Rough figures, taken from calculations and perturbed at random

A germanium-for-gallium substitution adjacent to an indium-for-gallium substitution (Ge(Ga)–In(Ga)) in hexagonal gallium nitride was studied in approximate DFT-HSE06, where its pairing energy (isolated defects minus complex) for neutral pair from neutral constituents equals 0.15 eV.